Neural-network predictions for real and hypothetical materials

Calculations on ThInHg3IrPdRu (P3) with ML-r2SCAN yield a unscreened plasma energy of free electrons of 3.74 eV.